Estimates, from a fitted model

# ML-estimated highest Γ-point phonon frequency [cm⁻¹]; ML-estimated Debye temperature [K]
Er2Hf2O7 (erbium hafnate) | 800 458
AgMg4Au | 270 259
La0.4Mn1.6C3.025 | 1200 557
Bi2Co4O9 | 740 356
GdCr3(FeO3)4 | 710 594
CaFePO | 580 406
NaNbGe3S9 | 490 240
CsFeP2H3TeO10 | 2200 318